Machine-learning estimates, not calculations

crystal	symmetry	system	functional	remark	result
tetragonal SrTiO3	I4/mcm	Zn-on-Sr substitution and Sn on the Ti sublattice on neighbouring sites	ML-estimated HSE06	shallow levels aren't counted	position of the 0/-2 level above the VBM 3.32 eV
α-quartz SiO2	P3221	Sc at a site normally held by Si adjacent to one K atom in place of a host Si atom	estimated HSE06	shallow levels aren't counted	-1/-2 level, VBM-referenced 2.71 eV
wurtzite GaN	-	Cu on the Ga site paired with substitutional In on the Ga sublattice	ML-estimated HSE06	shallow levels aren't counted	0/-1 level relative to the VBM 0.71 eV
diamond	-	Sb_C-V_C pair	surrogate HSE06	shallow levels aren't counted	+1/0 level, VBM-referenced 1.07 eV
β-Ga2O3	-	Ga_i defect directly beside one Co atom in an interstitial position	ML-predicted HSE06	shallow levels aren't counted	+4/+2 ionization level above the VBM 3.12 eV
cubic Y2O3	Ia-3	substitutional Zr on the Y sublattice beside a Te_O substitution	surrogate HSE06	shallow levels aren't counted	transition level above valence band (+1/0) 4.88 eV
crystalline InGaZnO4, with Ga and Zn ordered in rows	-	Si_Ga-V_O pair	ML-predicted HSE06	shallow levels aren't counted	+3/+1 level relative to the VBM 2.45 eV
CaF2	Fm-3m	C on the Ca site next to Sr replacing a Ca atom	estimated HSE06	shallow levels aren't counted	energy of the -3/-4 transition above the valence band top 8.23 eV
bixbyite Sc2O3	-	Na on Sc's site next to a vacancy of Sc	surrogate HSE06	shallow levels aren't counted	ε(0/-1) − E_V 1.39 eV
3C-SiC	F-43m	Zn substituting for Si directly beside the S-on-C substitution	ML-HSE06	shallow levels aren't counted	+1/0 ionization level above the VBM 0.19 eV
baddeleyite (ZrO2)	-	W-on-Zr substitution adjacent to Li on the Zr sublattice	ML-HSE06	shallow levels aren't counted	ε(+2/+1) referenced to the valence band edge 0.74 eV
rutile (TiO2)	-	Mg on the Ti sublattice with a single Mn interstitial as its nearest neighbour	ML-predicted HSE06	shallow levels aren't counted	thermodynamic charge transition level (+2/+1) from the valence band 1.35 eV
wurtzite AlN	P63mc	Cl_N-Fe_Al pair	surrogate HSE06	shallow levels aren't counted	transition level above valence band (0/-1) 5.27 eV
rutile GeO2	-	C on O's site next to W on Ge's site	estimated HSE06	shallow levels aren't counted	transition level above valence band (0/-1) 3.72 eV
bixbyite In2O3	-	Be_In-O_i complex	ML-estimated HSE06	shallow levels aren't counted	transition level above valence band (0/-1) 1.77 eV
monoclinic HfO2	-	one Sr atom in place of a host Hf atom and substitutional Li on the Hf site side by side	ML-HSE06	shallow levels aren't counted	position of the 0/-1 level above the VBM 0.99 eV
bulk 2H-WS2	-	substitutional Sn on the W site adjacent to the S vacancy	estimated HSE06	shallow levels aren't counted	0/-1 thermodynamic level (from VBM) 0.21 eV
zinc-blende GaAs	-	Sn_Ga substitution paired with W at a Ga site	ML-estimated HSE06	shallow levels aren't counted	transition level above valence band (+2/+1) 0.79 eV
β-Si3N4	-	Ag occupying one Si site next to an interstitial C atom	ML-predicted HSE06	shallow levels aren't counted	location of ε(-1/-2) above the valence band edge 2.94 eV
zinc-blende SiGe	F-43m	interstitial Cr next to interstitial vanadium (V, which isn't a vacancy), an ordered alloy	surrogate DFT-HSE06	shallow levels aren't counted	(2+/+) thermodynamic transition level above the valence band edge 0.29 eV
hexagonal La2O3	P-3m1	Se on O's site next to Sr on La's site	surrogate HSE06	shallow levels aren't counted	transition level above valence band (+1/-1) 1.92 eV
2H-MoS2	P63/mmc	I_S-Mn_i complex	ML-predicted HSE06	shallow levels aren't counted	+2/+1 ionization level above the VBM 0.84 eV
alpha-Al2O3	R-3c	sulfur atom occupying an oxygen site next to an yttrium atom occupying an aluminum site	surrogate HSE06	shallow levels aren't counted	thermodynamic charge transition level (+4/+2) from the valence band 0.75 eV
Hf0.5Zr0.5O2 in hafnia's polar orthorhombic form, with Hf and Zr in alternate (001) planes	-	Re replacing a Hf atom next to the O vacancy	ML-HSE06	shallow levels aren't counted	location of ε(+1/0) above the valence band edge 3.7 eV
In0.5Ga0.5As, with In and Ga in alternate (001) planes (the real alloy is mostly random)	-	first-neighbour pair formed by the Li_In substitutional defect and Sc substituting for In	estimated HSE06	shallow levels aren't counted	0/-1 level relative to the VBM 0.03 eV
Si2N2O	Cmc21	Ge on Si's site next to Sc on Si's site	ML-predicted HSE06	shallow levels aren't counted	(+1/0) level measured from the valence band maximum 0.15 eV
zinc-blende ZnS	-	Hf on Zn's site next to Hf on Zn's site	estimated HSE06	shallow levels aren't counted	location of ε(+1/0) above the valence band edge 2.58 eV
rhombohedral LaAlO3	R-3c	nearest-neighbor pair of beryllium replacing an aluminum atom and a B_Al substitution	ML-HSE06	shallow levels aren't counted	transition level above valence band (+2/+1) 0.45 eV
diamond cubic Si	-	F_i-Fe_i complex	estimated HSE06	shallow levels aren't counted	+2/+1 level, VBM-referenced 0.1 eV
ceria (CeO2)	Fm-3m	Na_Ce-Sc_Ce pair	surrogate HSE06	shallow levels aren't counted	thermodynamic charge transition level (0/-1) from the valence band 1.03 eV
rutile SnO2	-	Si_O-Ni_i pair	ML-estimated HSE06	shallow levels aren't counted	+6/+4 charge-state transition energy above the VBM 0.84 eV
Cu2O	Pn-3m	one Cu atom in an interstitial position immediately neighbouring substitutional Ba on the Cu site	ML-predicted HSE06	shallow levels aren't counted	thermodynamic +2/0 level above the valence band 1.11 eV